Machine-learning estimates, not calculations

Formula; Functional; Work of interfacial separation [J m-2]
indium(001) on a NdHg(111) substrate; ML-predicted r²SCAN+rVV10; 1.72